Surrogate-model predictions

When a F–Hf defect pair (F_Se–Hf_W) in 2H-WSe2 is calculated with ML-HSE, the Eb for neutral pair from neutral constituents (> 0 is attractive) is 2.07 eV.

When N on B's site next to interstitial Li in h-BN (P63/mmc) is calculated with surrogate HSE, the Eb for neutral pair from neutral constituents (> 0 is attractive) is 2.69 eV.

When a Fe–Si defect pair (Fe_Ti–Si_Sr) in tetragonal SrTiO3 (I4/mcm) is calculated with ML-HSE, the Eb for EF at the CBM (> 0 is attractive) is 0.18 eV.

When a Cd–La defect pair (Cd_Ga–La_Ga) in wurtzite GaN is calculated with ML-estimated HSE, the Eb for (Cd_Ga-La_Ga)^1+ from Cd_Ga^0 + La_Ga^1+ (> 0 is attractive) is 0.25 eV.

When Br on O's site next to Hf on Si's site in alpha-quartz SiO2 (P3221) is calculated with ML-estimated HSE, the Eb for EF at midgap (> 0 is attractive) is 0.54 eV.

When a Mo–In defect pair (Mo_In–In_i) in bixbyite In2O3 is calculated with surrogate HSE, the Eb for (Mo_In-In_i)^4+ from Mo_In^1+ + In_i^3+ (> 0 is attractive) is -0.83 eV.

When a B–F defect pair (B_Ga–F_As) in zinc blende GaAs is calculated with ML-predicted HSE, the Eb for (B_Ga-F_As)^0 from B_Ga^0 + F_As^0 (> 0 is attractive) is 0.47 eV.

We ran ML-predicted HSE on a Nb–Y defect pair (Nb_Al–Y_Al) in alpha-Al2O3 and found that its Eb for (Nb_Al-Y_Al)^2+ from Nb_Al^2+ + Y_Al^0 (> 0 is attractive) is 0.21 eV.